Surrogate-model predictions

| crystal | symmetry | case | theory | result |
|---|---|---|---|---|
| β-Ga2O3 | C2/m | Ti on Ga's site next to interstitial Li | ML-predicted HSE06 | E_bind (> 0 is attractive) for neutral defects 0.03 eV |
| HfO2 | Pca21 | Ag on Hf's site next to Sc on Hf's site | ML-predicted HSE06 | E_bind (> 0 is attractive) for E_F at midgap -0.35 eV |